These calculated values have been blurred a little, so none is exact.

We report the approximate r²SCAN energy of segregation to the interface from within Si₀.₇₅Ge₀.₂₅ for Se_Ge or Se_Si at the Si₀.₇₅Ge₀.₂₅/Si(001) interface (1.69×10¹⁴/cm²) (remark: the alloy is an ordered stand-in) as about 0.00 eV.
Density functional theory with approximate HSE puts the pair binding energy (isolated defects minus complex) for p-type limit, EF = Ev for Fᵢ-F_O in quartz (silica) (P3₂21) (remark: F_i(+1) can rearrange into a lower defect; F_i can rearrange into a lower defect) at about 0.33 eV.
Going by approximate HSE06 + SOC, the band offset VBM(first layer) − VBM(second layer) for the In₀.₈₇₅Al₀.₀₆₂₅Ga₀.₀₆₂₅P–Ga₀.₁₈₇₅In₀.₈₁₂₅As heterointerface, strained to InP (001) should be -0.4 eV.
Note that the approximate r²SCAN donor level (+1/0) above Ev for the point defect N_O in hafnon (hafnium silicate) is 0.70 eV.
System: a Ni₃C(011̄2) contact on GeSe(100) (remark: this method failed a lab check: a barrier's change between two metals on one substrate); functional: approximate r²SCAN+rVV10 with HSE06 band edges; n-type Schottky barrier height: about 0.42 eV.
For the band offset CBM(top layer) − CBM(bottom layer) for a vertical SnSe/SnS heterostructure of monolayers, the approximate r²SCAN+rVV10 with HSE06 band edges value is -0.48 eV.
For C_N-C_N in h-boron nitride (P6₃/mmc), approximate HSE gives the double acceptor level (−1/−2) above Ev as 4.05 eV.
For substitutional C on the Si site at the GaP/Si(001) interface (0.84×10¹⁴/cm²), the approximate r²SCAN change in the band discontinuities (GaP minus silicon) is about 0.01 eV.
